rhombohedral Ba2MgC6O6N6 in R-3 by ML-r2SCAN → predicted band-gap energy 4.90 eV
cubic rubidium chloroplatinate in Fm-3m, H_i by ML-DD-RSH-CAM (remark: further charges may be stable) → (-/0) thermodynamic transition level above the valence band edge 3.83 eV
In0.0625Al0.125Ga0.8125As/In0.75Ga0.25As0.3125P0.6875 grown on InP(001) by ML-HSE06+SOC (remark: this method failed a lab check) → ΔE_v (In0.0625Al0.125Ga0.8125As relative to In0.75Ga0.25As0.3125P0.6875) 0.33 eV
Cd(10-10)/1L MoS2 junction by ML-r2SCAN+rVV10 → work of separation without relaxation 0.44 J m⁻²
(100) monoclinic Rb4Pb9 surface in P2_1/m, from the bulk band edges by ML-r2SCAN → VBM depth below vacuum 2.87 eV
orthorhombic LiAgMn2Si3P6 in I222, temperature: 300 by ML-r2SCAN+rVV10 → direction-averaged phonon thermal conductivity of the isotopically pure crystal at 300 K from the Boltzmann transport equation with r2SCAN 2.46 W m-1 K-1
BiSc3O6 in P1 by ML-r2SCAN+rVV10 → formation energy per atom -3.22 eV per atom
(01-15) rhombohedral Mn3SnBi surface in R-3m by an ML model of the study of adsorption in HSE06+D4 (starting from r2SCAN's structures) → energy change on hydrogen adsorption using the HSE06 hybrid functional with Grimme's D4 dispersion -0.56 eV
(100) monoclinic La8Zn2Al surface in C2/m by ML-r2SCAN → work function 2.75 eV
triclinic Na2BeGeSe4 in P1, 300 K by ML-r2SCAN+rVV10 → lattice thermal conductivity without isotope scattering 0.83 W m-1 K-1
orthorhombic Al2HfO5 in Pbam, Sb_Hf, at the allowed chemical potentials that minimize its formation energy by ML-r2SCAN with HSE06 band edges (remark: further charges may be stable) → defect formation energy E^f for a mid-gap Fermi level 0.94 eV
rhombohedral Ca3ScRhO6 in R-3c by ML-r2SCAN (remark: without LO-TO splitting) → maximum zone-center phonon frequency (no LO-TO splitting) 648 cm^-1